Estimates, from a fitted model

For each compound: ML-estimated fundamental gap [eV]; ML-estimated volume per atom [Å³]; ML-estimated thermal conductivity [W/(m K)]; ML-estimated static permittivity; ML-estimated highest optical mode frequency [cm-1]
CsNb3S2O12 is 3.45 15.25 1.86 28 1112
As2Si2O7 is 5.32 14.05 4.01 6.0 1081
Ca3Dy4O9 is 5.50 14.56 2.21 19 659
Co3S4Cl2O10 is 3.72 15.12 2.60 6.3 1099
Na3Nd3Mg3Sn2Te11 is 1.28 31.0 0.63 24 205
CeOGaSe2 is 1.42 21.3 1.30 17 521
HgCl1.9Br0.1 (space group Pnma) is 4.12 27.9 0.462 12 327
MgTa2Co3O9 is 2.79 10.74 2.83 16 800